Estimated by a model fitted to DFT

Substitutional C on the Mg sublattice beside a Be atom occupying a Mg site in MgO (Fm-3m) was studied in estimated HSE06 (remark: shallow levels aren't counted), where its -2/-3 level relative to the VBM equals 5.97 eV.
Ge migration by the vacancy mechanism in ZnTe (F-43m) (zinc-blende, on Zn's site, paired with a vacancy of Zn, charge -2) was studied in ML-r2SCAN, where its migration barrier equals 1.51 eV.
Ga in place of one N atom next to substitutional Nb on the B sublattice in cubic BN was studied in ML-HSE06 (remark: shallow levels aren't counted), where its ε(-1/-2) − E_V equals 5.26 eV.
The Se_P-H_i complex in zinc-blende GaP was studied in ML-estimated HSE06 (remark: shallow levels aren't counted), where its transition level above valence band (+2/0) equals 0.66 eV.
Within estimated HSE06, the nearest-neighbour pair of one Sc atom in place of a host Ge atom and interstitial H in quartz-type GeO2 is found to have a charge-neutral pair binding energy of 4.98 eV.
Within ML-predicted r2SCAN, W migration by the interstitial mechanism in ZrO2 (P21/c) (monoclinic, charge +1) is found to have an energy barrier for diffusion (excluding formation) of 2.87 eV.
Within surrogate HSE06, N at an O site beside N at an O site in hexagonal La2O3 (P-3m1) is found to have a binding energy (positive if they attract) (N_O(0) + N_O(+1) → N_O–N_O(+1)) of 1.74 eV.
Within estimated DFT-HSE06, interstitial vanadium neighboring interstitial Li in monoclinic hafnium dioxide (remark: shallow levels aren't counted) is found to have a (+3/+2) thermodynamic transition level above the valence band edge of 3.01 eV.
Within ML-predicted HSE06, Cl at a site normally held by N and one Ta atom in place of a host Ga atom on neighbouring sites in wurtzite GaN (remark: shallow levels aren't counted) is found to have a thermodynamic charge transition level (+2/+1) from the valence band of 2.96 eV.
Within estimated HSE06, a complex of substitutional F on the Si sublattice and an extra, interstitial O atom in 4H-SiC is found to have a binding energy of the neutral pair of 3.75 eV.
Within ML-estimated HSE06, a single Te atom replacing O in the first coordination shell of As substituting for Si in α-quartz SiO2 (remark: shallow levels aren't counted) is found to have a (+1/-1) level measured from the valence band maximum of 4.37 eV.
The Sb-on-Hf substitution immediately neighbouring the V_Hf defect in HfZrO4 (Pc) (an ordered alloy) was studied in estimated HSE06, where its equilibrium binding energy at mid-gap equals 0.97 eV.
Within estimated r2SCAN, W-site As with an adjacent W vacancy in bcc W is found to have a rate-limiting migration barrier of 2.11 eV.
Within estimated HSE06, the nearest-neighbour configuration of Al substituting for B and Cl at a site normally held by As in zinc-blende BAs (remark: shallow levels aren't counted) is found to have a ε(+2/+1) referenced to the valence band edge of 0.63 eV.
Within ML-predicted HSE06, Mn on In's site next to Si on In's site in bixbyite In2O3 is found to have a neutral-state association energy of 0.19 eV.
Within surrogate HSE06, a single Zr vacancy directly beside Hf substituting for Zr in zircon, ZrSiO4 (remark: shallow levels aren't counted) is found to have a ε(-2/-4) above the valence band maximum of 2.05 eV.
The Fe_Ti-Sc_Sr pair in tetragonal SrTiO3 was studied in estimated HSE06, where its binding energy with the Fermi level at the conduction band's bottom equals 0.06 eV.
Within estimated HSE06, the As_O-La_i pair in rhombohedral LaAlO3 (R-3c) is found to have an equilibrium binding energy at mid-gap of 1.22 eV.
Within ML-r2SCAN, Lu migration by the vacancy mechanism in Al2O3 (C2/m) (θ-phase, on Al's site, paired with a vacancy of Al, charge -3) is found to have a migration barrier of 2.81 eV.
Within surrogate HSE06, Sn on the Si site paired with the Ge vacancy in SiGe, ordered as zinc blende (the real alloy is random) is found to have a binding energy of the neutral pair of 1.17 eV.
The complex formed by substitutional tellurium and the vanadium interstitial in diamond cubic silicon was studied in ML-predicted HSE06, where its binding energy (positive if they attract) (Te_Si(+1) + vanadium_i(+1) → Te_Si–vanadium_i(+2)) equals 0.34 eV.
A Li_Zn substitution next to a Te_O substitution in wurtzite ZnO was studied in surrogate HSE06, where its pair binding energy (Li_Zn(-1) + Te_O(+2) → Li_Zn–Te_O(+1)) equals 2.1 eV.
A Lu_Al substitution beside carbon substituting for aluminum in wurtzite AlN was studied in estimated HSE06 (remark: shallow levels aren't counted), where its transition level above valence band (-3/-5) equals 5.55 eV.
Within estimated HSE06, interstitially diffusing Mn in the +3 charge state in SnO (tetragonal) is found to have a migration barrier of 0.71 eV.
Within surrogate HSE06, Zr on Ti's site next to interstitial Co in anatase TiO2 (I41/amd) (remark: shallow levels aren't counted) is found to have a +2/+1 ionization level above the VBM of 2.76 eV.
Within estimated HSE06, tin substituting for silicon paired with a titanium atom occupying a silicon site in beta-Si3N4 (P63/m) (remark: shallow levels aren't counted) is found to have a ε(0/-1) above the valence band maximum of 3.57 eV.
Within ML-HSE06, the Mg_W-Se_S pair in bulk 2H-WS2 is found to have a complex binding energy, Mg_W(-3) + Se_S(0) → Mg_W–Se_S(-3) of 0 eV.
Mg on Ga's site next to interstitial vanadium (V, which isn't a vacancy) in zinc-blende GaSb (F-43m) was studied in ML-predicted DFT-HSE06, where its binding energy (positive if they attract) (Mg_Ga(-1) + vanadium_i(+1) → Mg_Ga–vanadium_i(0)) equals 0.45 eV.
The nearest-neighbour configuration of Hf at a site normally held by Sn and Ag occupying one Sn site in rutile SnO2 was studied in ML-estimated HSE06 (remark: shallow levels aren't counted), where its ε(+1/0) − E_V equals 0.52 eV.
The 1NN complex of Ca occupying one Y site with the Cd_Y substitutional defect in bixbyite Y2O3 was studied in estimated HSE06 (remark: shallow levels aren't counted), where its thermodynamic -1/-2 level above the valence band equals 1.36 eV.
A complex of In replacing a Mo atom and a vacant Mo site in bulk 2H-MoS2 was studied in surrogate HSE06 (remark: shallow levels aren't counted), where its ε(-1/-2) above the valence band maximum equals 0.45 eV.
W_Ti + V_Ti complex in TiC (rock-salt) was studied in surrogate r2SCAN, where its migration energy equals 5.52 eV.